Surrogate-model predictions

Compound & Theory & Remark & Ideal work of separation [J/m^2] \\
\hline
ferroelectric orthorhombic HfO$_2$(100) grown on Sr$_2$GeSe$_4$(100) & ML-estimated r2SCAN+rVV10 & - & 0.5 \\
Ti$_5$Se$_4$(100) grown on ZrRh$_3$(110) & ML-estimated r2SCAN+rVV10 & - & 2.6 \\
film of Zn(0001) on SrO(001) & ML-estimated r2SCAN+rVV10 & this method failed a lab check: a work of adhesion's change between two substrates & 0.8 \\
Pnma Pd3B(001) on P63/mmc Re(10-11) & ML-estimated r2SCAN+rVV10 & - & 4.6 \\
P6422 TaSi2(10-11) on I-42m Ag2BaGeS4(100) & ML-estimated r2SCAN+rVV10 & this method failed a lab check: work of separation & 1.3 \\
β-Co(100) grown on Zr$_3$Te(100) & ML-estimated r2SCAN+rVV10 & - & 3.3 \\
film of AgMg(110) on MoSi-terminated Mo$_3$Si(001) & ML-estimated r2SCAN+rVV10 & this method has passed no lab check, and failed one on pairs that react & 2.5 \\
YbSi$_2$(10-11) grown on Sr$_4$As$_2$O(101) & ML-estimated r2SCAN+rVV10 & this method failed a lab check: work of separation & 0.9 \\
Ti$_2$GaC(10-10) grown on AlGaN$_2$(010) [wurtzite (10-10)] & ML-estimated r2SCAN+rVV10 & this method failed a lab check: work of separation & 1.6 \\
TbHg(111) grown on LaB$_6$(111) & ML-estimated r2SCAN+rVV10 & - & 2.2 \\
Os(0001) grown on W$_5$Si$_3$(100) & ML-estimated r2SCAN+rVV10 & - & 3.5 \\
Pd$_4$Se(001) grown on Bi$_{12}$GeO$_{20}$(100) & ML-estimated r2SCAN+rVV10 & this method failed a lab check: work of separation & 1.3 \\
β-Co(100) grown on ThN(111) & ML-estimated r2SCAN+rVV10 & - & 4.2 \\
Pnma Ca2Si(100) on Pnma Rb2ZnCl4(011) & ML-estimated r2SCAN+rVV10 & - & 0.5 \\
YGe$_3$(001) grown on SrZn$_2$P$_2$(0001) & ML-estimated r2SCAN+rVV10 & this method failed a lab check: work of separation & 1.2 \\
Zr$_3$AlN(021) grown on BiGaO$_3$(001) & ML-estimated r2SCAN+rVV10 & this method failed a lab check: work of separation & 2.9 \\